Estimates, from a fitted model

# ML-estimated band gap energy [eV]; ML-estimated static dielectric constant ε_s; ML-estimated total thermal conductivity [W m⁻¹ K⁻¹]; ML-estimated formation enthalpy [eV/atom]; ML-estimated Debye temperature [K]
EuErAgS3 2.0 14.3 1.17 -1.86 241
Cs₂KInCl₆ 4.8 6.8 0.73 -2.01 172
Cu(NSiS)₂ 1.8 7.8 6.7 -0.74 407
Ca2SbBr 2.2 11.9 1.99 -1.63 241
InTe₀.₉₄₀₅S₀.₀₄₉₅ (space group #140) 0.37 28.9 0.76 -0.39 167
BaBi₂S₄ 1.3 40.9 0.68 -0.92 188
CuBi(PS3)2 (space group P-31c) 1.5 17.4 1.19 -0.32 226
Na₀.₂₅Li₀.₇₅ZnN (space group #216) 1.9 13.7 6.7 -0.42 591
LiNbSe₂O₇ 3.8 23.5 1.68 -1.73 359
ZnCoW₃O₈ (space group #186) 1.6 13.6 4.16 -1.89 394
K₂Cu₃V₄O₁₂ 1.4 11.7 2.21 -2.03 356
NdH₂₄Si₄F₃N₈O₈ 6.4 5.5 1.57 -1.32 429
Rb2ReF9 3.3 5.2 0.83 -2.53 165
SHgPb2O6 3.5 24.4 0.92 -1.29 192
EuBeGeSe₄ 2.1 10.6 1.45 -1.11 223
Ba₂GdInS₅ (space group #36) 2.9 15.2 0.96 -1.98 246